Sc$_2$Si$_2$Ga$_3$Pt (No. 8) was studied in ML-r²SCAN, where its hydrostatic bulk modulus equals 109 GPa. Within ML-r²SCAN, K$_2$Ge$_2$O$_3$ (No. 199) is found to have a hydrostatic bulk modulus of 31 GPa. Ca3MgAl8 (R3m) was studied in ML-r²SCAN, where its hydrostatic bulk modulus equals 60 GPa. Within ML-r²SCAN, NaBaScSi$_2$O$_7$ (No. 11) is found to have a hydrostatic bulk modulus of 95 GPa. Within ML-r2SCAN+rVV10, Cu$_2$CrTeS$_4$ (No. 1) is found to have a hydrostatic bulk modulus of 39 GPa. Within ML-r²SCAN, V$_8$Rh (No. 12) is found to have a hydrostatic bulk modulus of 204 GPa. Ba2GdPuO6 (Fm-3m) was studied in ML-r2SCAN+U, where its hydrostatic bulk modulus equals 121 GPa. Within ML-r²SCAN, CrTa4Se8 (R-3m) is found to have a hydrostatic bulk modulus of 60 GPa. Cs3ZrGa6OF21 (C2221) was studied in ML-r²SCAN, where its hydrostatic bulk modulus equals 45 GPa. Within ML-r²SCAN, Hf2RuI4 (P-4m2) is found to have a hydrostatic bulk modulus of 22 GPa. Within ML-r²SCAN, Sn12Ni6Ag (Im-3) is found to have a hydrostatic bulk modulus of 87 GPa. HfRh2Zn (P4/mmm) was studied in ML-r²SCAN, where its hydrostatic bulk modulus equals 200 GPa. LaRuAl$_{11}$ (No. 12) was studied in ML-r²SCAN, where its hydrostatic bulk modulus equals 96 GPa. Ba$_2$VSnSe$_6$ (No. 8) was studied in ML-r²SCAN, where its hydrostatic bulk modulus equals 38 GPa. Within ML-r²SCAN, ErSbGe (No. 63) is found to have a hydrostatic bulk modulus of 73 GPa. BaSnAg2S2F2 (P4mm) was studied in ML-r²SCAN, where its hydrostatic bulk modulus equals 50 GPa. V2Rh3Ga8 (I-43d) was studied in ML-r²SCAN, where its hydrostatic bulk modulus equals 133 GPa. Within ML-r²SCAN, Mn$_5$Ir (No. 38) is found to have a hydrostatic bulk modulus of 110 GPa. Within ML-r²SCAN, ZnMgS$_2$ (No. 115) is found to have a hydrostatic bulk modulus of 67 GPa. Within ML-r²SCAN, Y$_2$HfZrP$_4$ (No. 10) is found to have a hydrostatic bulk modulus of 115 GPa. Within ML-r²SCAN, ZrAu4Bi (C2/m) is found to have a hydrostatic bulk modulus of 114 GPa. CrWSe$_3$ (No. 14) was studied in ML-r2SCAN+U, where its hydrostatic bulk modulus equals 48 GPa. Within ML-r²SCAN, CaIrGaGe (No. 36) is found to have a hydrostatic bulk modulus of 77 GPa. Zr$_2$O (No. 139) was studied in ML-r²SCAN, where its hydrostatic bulk modulus equals 168 GPa. Within ML-r²SCAN, CaMgAl$_4$ (No. 187) is found to have a hydrostatic bulk modulus of 61 GPa. Ta$_3$Cu (No. 223) was studied in ML-r²SCAN, where its hydrostatic bulk modulus equals 203 GPa. Hf2TiMg4As4 (Pm) was studied in ML-r²SCAN, where its hydrostatic bulk modulus equals 83 GPa. Within ML-r2SCAN+rVV10, C$_{13}$H$_{11}$CuN$_3$O$_5$P (No. 1) is found to have a hydrostatic bulk modulus of 14 GPa. TbScSb (P4/nmm) was studied in ML-r2SCAN+rVV10, where its hydrostatic bulk modulus equals 76 GPa. Within ML-r²SCAN, HfTiFe2Ir2Al2 (P-4m2) is found to have a hydrostatic bulk modulus of 231 GPa. Na2Sr2LiCaBr9 (Pnma) was studied in ML-r2SCAN+rVV10, where its hydrostatic bulk modulus equals 25 GPa. Within ML-r²SCAN, Ti2CuTeSe3 (Immm) is found to have a hydrostatic bulk modulus of 69 GPa.